Predictions of a model fitted to DFT for real and hypothetical materials (not first-principles results):

Crystal, Space group, Case, Theory, Formation energy E_f [eV]
NiPt2S4, C2, "neutral V_S, under sulfur-rich conditions", ML-r²SCAN, 1.97
Ba2Si3Ge, Pmm2, "neutral V_Si, under silicon-rich conditions", ML-r2SCAN+rVV10, 0.23
Mg2Cd2Te3Se, C2, "neutral V_Se, under selenium-rich conditions", ML-r²SCAN, 3.60
LaY7O12, I2_12_12_1, "neutral V_La, under lanthanum-rich conditions", ML-r²SCAN, 13.29
Pb2PtO4, Pbam, "neutral V_O, under oxygen-rich conditions", ML-r2SCAN+rVV10, 2.27
ZnCuTe6Ru, P4_2/mnm, "neutral V_Te, under tellurium-rich conditions", ML-r²SCAN, 1.26
La4PtSi5O18, P1, "neutral V_O, under oxygen-rich conditions", ML-r²SCAN, 2.09
KNaNiP2, Fmmm, "neutral V_Na, under sodium-rich conditions", ML-r²SCAN, 1.25